ML estimates

| Crystal | Method | Interfacial energy [J m-2] |
|---|---|---|
| ScNi/CdZnTe₂(001) interface | ML-r²SCAN | -0.18 |
| ZrB₁₂/AlGaN₂(0001̄) interface | ML-r²SCAN | 0.35 |
| YAs on SiGe(110) | ML-r²SCAN | 1.02 |
| TiCr₂/GaN(0001̄) interface | ML-r²SCAN | 0.10 |
| NbIr₃/c-BN(110) interface | ML-r²SCAN | 4.18 |
| WN/c-BN(110) interface | ML-r²SCAN | 1.77 |
| IrO₂/H-terminated diamond(100) interface | ML-r²SCAN | 1.32 |
| VZn₃/Cd₂SeTe(001) interface | ML-r²SCAN | 0.72 |
| PdCu on Ga2AsP(001) | ML-r²SCAN | 0.15 |
| Pd₃Sn/AlN(101̄0) interface | ML-r²SCAN | 2.27 |
| HfAl₃/Ga₂AsP(110) interface | ML-r²SCAN | 1.00 |
| TaC/InAlAs₂(001) interface | ML-r²SCAN | 1.34 |
| ZrH/GaP(110) interface | ML-r²SCAN | -0.62 |
| Zr2Si on AlGaN2(000-1) | ML-r²SCAN | -0.60 |
| ZrNi₂Si₂/4H-SiC(0001) interface | ML-r²SCAN | 1.73 |
| ScCo/InGaAs₂(001) interface | ML-r²SCAN | -0.17 |
| BaSi₆/Si(100) interface, with Sb segregated at the interface | ML-r²SCAN | 0.09 |
| Pt₃Zn/InP(100) interface | ML-r²SCAN | 0.02 |
| TaSn2 on AlP(001) | ML-r²SCAN | 1.10 |
| Ti₂AlC/CdZnTe₂(001) interface | ML-r²SCAN | -0.16 |
| Pt₃Ga/GaP(110) interface | ML-r²SCAN | 0.30 |
| MgRh/GaP(100) interface | ML-r²SCAN | 0.08 |
| NiP on F-terminated diamond(111) | ML-r²SCAN | -4.02 |
| NiAs on GaN(10-10) | ML-r²SCAN | 1.63 |
| Ca2In on SiGe(001) | ML-r²SCAN | -0.26 |
| HfN on CdZnTe2(110) | ML-r²SCAN | 1.09 |
| Mo₃Si/AlAs(001) interface | ML-r²SCAN | 1.69 |
| MoPt₂Si₃/Ge(100) interface | ML-r²SCAN | 0.74 |
| IrSi/ZnS(110) interface | ML-r²SCAN | 1.74 |
| Ru/AlGaAs₂(001) interface | ML-r²SCAN | 1.40 |
| TiZn₃/BP(110) interface | ML-r²SCAN | 1.22 |
| TiGe2 on β-Ga2O3(001) | ML-r²SCAN | -0.57 |